# Machine-learning estimates for possibly hypothetical materials (not simulated directly)

formula & symmetry & case & method & result \\
\hline
InRbCdSnTe4 & Fdd2 & temperature: 300 & ML-r2SCAN+rVV10 & r2SCAN-BTE orientationally averaged lattice thermal conductivity at 300 K in the isotopically pure limit 0.3 W/mK \\
CdZnSe2 & P-4m2 & temperature: 300 & ML-DFT-r2SCAN & r2SCAN-BTE orientationally averaged lattice thermal conductivity at 300 K in the isotopically pure limit 7 W/mK \\
Ca3MgON2 & P4/mmm & evaluated at temperature T = 300 K & ML-DFT-r2SCAN & κ_lat without phonon-isotope scattering 10 W/mK \\
Mg7Sn2As4Se7S8 & I-4c2 & temperature: 300 & ML-r2SCAN+rVV10 & r2SCAN-BTE orientationally averaged lattice thermal conductivity at 300 K in the isotopically pure limit 2.0 W/mK \\
Mg14ZnNiO16 & Pmmm & evaluated at temperature T = 300 K & ML-r2SCAN+U & κ_lat without phonon-isotope scattering 31 W/mK \\
Li2SrGeO4 & P3_121 & evaluated at temperature T = 300 K & ML-DFT-r2SCAN & κ_lat without phonon-isotope scattering 4 W/mK \\
ZnCd2Te3 & P-1 & evaluated at temperature T = 300 K & ML-r2SCAN+rVV10 & κ_lat without phonon-isotope scattering 3.1 W/mK \\
Be12Sn2Ge4O21 & P6_3mc & temperature: 300 & ML-DFT-r2SCAN & r2SCAN-BTE orientationally averaged lattice thermal conductivity at 300 K in the isotopically pure limit 8 W/mK \\